Estimates, from a fitted model

For each compound: ML-estimated static dielectric constant; ML-estimated thermal conductivity [W/(m K)]; ML-estimated fundamental gap [eV]; ML-estimated ion-clamped dielectric constant; ML-estimated Debye characteristic temperature [K]
EuGeTaO6 | 21.1 4.01 3.70 4.03 423
Ce2.85La0.15O4Br | 16.4 2.65 2.84 4.01 326
MgCrS4 | 9.8 2.58 1.54 6.8 362
Ba2TbNb0.95Ta0.05Ce0.018O6.036 | 41.0 2.40 3.73 4.48 419
La2O6PtSr | 18.4 2.20 2.28 4.73 347
Sr2NiSi2O7 | 8.4 2.69 4.99 2.80 491
O6ScTaTi | 39.5 4.79 3.68 5.0 576
PtI | 9.6 15.9 1.10 8.9 128